Approximate values from a learned model for possibly hypothetical materials

Compound & Space group & Method & Result \\
\hline
Gd2AlVO6 & P21/c & ML-r2SCAN+U & θ_CW 5 K \\
NbFeCuAs & Cmcm & ML-r2SCAN+rVV10 & density 8.6 g/cm^3 \\